A machine-learned model estimated all of the following values to approximate the stated functional; they are not calculations or measurements. Some random noise has been added.

Q: What is the ML-HSE06 association energy (energy released on pairing, with all species neutral) for the first-neighbour pair formed by Sc occupying one Zn site and a vacancy left by a missing Zn atom in zinc-blende ZnTe? A: 1.9 eV.
Result for the nearest-neighbour configuration of one Hf atom in an interstitial position and Se at a site normally held by O in ZrSiO4 (I41/amd), ML-HSE06 level, pairing energy (isolated neutral defects minus neutral pair, positive if bound): about 0.6 eV.
The value we adopt for the ML-r2SCAN segregation energy (dopant energy at the best interface site minus that inside the semiconductor) of a single C atom replacing Si at the interface of TiAl on Si(001) (remark: an idealized interface) is about -1.20 eV.
Based on ML-HSE06, the defect-pair binding energy for GaN with Si at a site normally held by N sitting right next to As substituting for N (remark: all defects neutral) is estimated at about 1.06 eV.
In this work, the solute segregation energy (energy with the dopant at its preferred interface site less that with it in the semiconductor) for an extra Pt atom between lattice sites where La (fcc) meets Si(001) (remark: an idealized interface) at the ML-r2SCAN level is about -2.63 eV.
For an interstitial Pd atom located at the Si3Ge(001)/amorphous Sc2O3 boundary (remark: an idealized interface; a learned potential made the glass), the segregation energy (energy change on moving the dopant from inside the semiconductor to its most stable interface site) expected from ML-r2SCAN is about -0.6 eV.
The value we adopt for the ML-r2SCAN interfacial segregation energy (energy at the preferred interface site, taking the semiconductor interior as zero) of Au on Ge(001) with N at an interstitial site at the interface (remark: an idealized interface) is -0.81 eV.
ML-r2SCAN+rVV10 puts the work of adhesion (energy per area to part the interface into relaxed surfaces, leaving the impurity where the energy is lower) for RuAl(110) on β-YF3-type YF3(001) with O at a coverage of 3/4 ML where the two meet (remark: this method failed a lab check: a work of adhesion's change between two substrates) at 1.07 J/m2.
